Rough figures, taken from calculations and perturbed at random

{"formula": "alpha-GaN", "case": "first-neighbour pair formed by one P atom in place of a host N atom and the Cd-on-Ga substitution", "xc": "approximate HSE06", "remark": "Cd_Ga–P_N can rearrange into a lower defect", "E_B (neutral) [eV]": 0.95}